Estimates, from a fitted model

Columns: ML-estimated lattice thermal conductivity [W/m·K]; ML-estimated coefficient of linear thermal expansion [10⁻⁶/K]; ML-estimated thermal conductivity [W/(m K)]; ML-estimated polycrystalline bulk modulus [GPa]; ML-estimated atomic volume [Å³]
NiSb3 | 3.68 11.8 21 90 23.1
Ti2Ni12As7 | 2.78 13.1 2.1 170 12.86
tetragonal Tl2HgGeSe4 (I-42m) | 0.288 14.6 0.37 27 26.9
MnSi1.9Ge0.1 | 7.9 11.6 6.9 150 12.57
Ca3Ga4Sb6 | 1.69 13.9 2.2 48 27.6
SmPRh2 | 4.13 10.7 12 150 16.93
MnPTl | 3.22 18.5 4.2 33 21.2
Ba5Al2Sb6 | 0.79 15.0 0.9 33 36.6
Zr0.8Nb0.2Ni2Ga | 3.25 11.7 7.5 150 14.07
orthorhombic Pb0.9Sn0.1S (Pnma) | 0.77 20.2 0.8 45 25.9
Zr0.9118Fe0.0282Os4As12.07 | 3.95 8.1 3.7 150 17.67
Sr4Bi3SbO12 | 1.22 12.1 1.1 120 15.14
MgBaS2 | 2.24 14.0 1.8 51 25.4
Cu0.01ErBiTe3 | 0.78 13.7 0.78 37 32.5
Zr1.04Mn0.9752Rh0.0848P0.9 | 9.6 10.5 6.5 150 14.99
K3Zn3In2Sb5 | 0.88 23.4 1.3 29 30.0